Approximate values from a learned model for possibly hypothetical materials (not first-principles results)

With ML-r2SCAN+rVV10, we obtain for the Cu3Au(111)/baddeleyite-structured HfO2(001) interface (remark: this method failed a lab check) a work of separation of 1.0 J/m².